Estimated by a model fitted to DFT

{"compound": "AlAs", "space_group": "F-43m", "system": "F migration by the interstitial mechanism, zinc-blende, charge +1", "method": "ML-DFT-HSE06", "migration barrier [eV]": 1.87}
{"compound": "monoclinic HfO2 (hafnium oxide)", "space_group": "P2_1/c", "system": "titanium hopping between interstitial positions, monoclinic, q = +3", "method": "ML-estimated DFT-HSE06", "migration barrier [eV]": 2.53}
{"compound": "hexagonal TaN (tantalum nitride)", "space_group": "P-6m2", "system": "fluorine–vacancy pair moving on the tantalum sublattice, WC-type", "method": "estimated DFT-r2SCAN", "migration barrier [eV]": 3.81}
{"compound": "cubic Y3Al5O12 (YAG)", "space_group": "Ia-3d", "system": "tungsten hopping between interstitial positions, garnet, q = +2", "method": "estimated DFT-r2SCAN", "migration barrier [eV]": 1.35}
{"compound": "tetragonal GeO2 (germanium dioxide)", "space_group": "P4_2/mnm", "system": "palladium hopping between interstitial positions, rutile, q = +2", "method": "ML-predicted DFT-HSE06", "migration barrier [eV]": 1.08}
{"compound": "tetragonal SnO (tin monoxide)", "space_group": "P4/nmm", "system": "magnesium hopping between interstitial positions, tetragonal, q = +2", "method": "ML-predicted DFT-HSE06", "migration barrier [eV]": 0.66}
{"compound": "cubic Nb (niobium)", "space_group": "Im-3m", "system": "boron hopping between interstitial positions, bcc", "method": "ML-estimated DFT-r2SCAN", "migration barrier [eV]": 0.94}
{"compound": "cubic ZnS (zinc sulfide)", "space_group": "F-43m", "system": "tin hopping between interstitial positions, zinc-blende, q = 0", "method": "ML-DFT-r2SCAN", "migration barrier [eV]": 0.76}
{"compound": "GaAs", "space_group": "F-43m", "system": "W migration by the interstitial mechanism, zinc-blende, charge +1", "method": "ML-DFT-HSE06", "migration barrier [eV]": 1.29}
{"compound": "MgO", "space_group": "Fm-3m", "system": "Ar migration by the interstitial mechanism, rock-salt, charge -2", "method": "ML-predicted DFT-HSE06", "migration barrier [eV]": 1.61}
{"compound": "rhombohedral Al2O3 (alumina)", "space_group": "R-3c", "system": "manganese hopping between interstitial positions, corundum, q = +2", "method": "ML-estimated DFT-r2SCAN", "migration barrier [eV]": 3.42}
{"compound": "cubic Sc2O3 (scandium oxide)", "space_group": "Ia-3", "system": "copper hopping between interstitial positions, bixbyite, q = +1", "method": "estimated DFT-HSE06", "migration barrier [eV]": 0.85}
{"compound": "tetragonal ZrO2 (zirconia)", "space_group": "P4_2/nmc", "system": "tungsten hopping between interstitial positions, tetragonal, q = +3", "method": "ML-estimated DFT-r2SCAN", "migration barrier [eV]": 2.02}
{"compound": "cubic InP (indium phosphide)", "space_group": "F-43m", "system": "potassium hopping between interstitial positions, zinc-blende, q = +1", "method": "surrogate DFT-r2SCAN", "migration barrier [eV]": 1.17}
{"compound": "cubic CaF2 (calcium fluoride)", "space_group": "Fm-3m", "system": "aluminum hopping between interstitial positions, fluorite-type, q = -1", "method": "ML-predicted DFT-r2SCAN", "migration barrier [eV]": 0.97}
{"compound": "hexagonal BeO (beryllium oxide)", "space_group": "P6_3mc", "system": "tantalum hopping between interstitial positions, wurtzite, q = +2", "method": "ML-predicted DFT-r2SCAN", "migration barrier [eV]": 1.98}